Estimates, from a fitted model

Table. ML-estimated longitudinal sound speed [km/s].
RbS4SiY: 3.88
Rb0.9Ba0.09Al1.1Si2.91O8: 6.2
W2Si: 5.4
HfNiSb: 4.43
Ni2O11Si3Y2: 7.4
B3Ge0.27Si0.73: 10.8
RbTeTl: 2.20
Ba3S: 2.41
Bi2MoTi4: 4.28
LaMg3P3: 6.0
Cl5RbZn2: 3.00
Nb4Ni2Si (Fd-3m, cubic): 6.3
Yb0.71Eu0.29Cl3: 3.44
Ca0.05Eu1.95ZnSb2 (P6_3/mmc, hexagonal): 3.40
AlLiOTi3: 7.6
Cu2Si2Sm: 5.7
Al2Co3Si3: 7.6
Ba0.92Ni4Sb5.92Sn6.08: 4.32
CdLi4P2: 5.4
CaN8OSi6: 10.0
CrSe3Sn: 3.27
Zn0.29Ni0.71O (Fm-3m, cubic): 6.7
Ti0.5Mn0.5B1.97: 10.4
IrSbSi: 5.2
Fe2S3: 5.1